Output of a DFT surrogate for materials that may not exist (not simulated directly)

ML-r2SCAN meta-GGA gives Co2RhZn2 (P21) a lowest plasma frequency of 3.8 eV.

ML-r2SCAN meta-GGA gives Sc2AuZn3 intermetallic (Fmmm, No. 69) a lowest plasma frequency of 3.7 eV.

ML-r2SCAN meta-GGA predicts that YTiV6Fe2 (C2) has a lowest plasma frequency of 1.8 eV.

ML-r2SCAN meta-GGA predicts that Ag3Zn4Al2 intermetallic (P3m1, No. 156) has a lowest plasma frequency of 6.3 eV.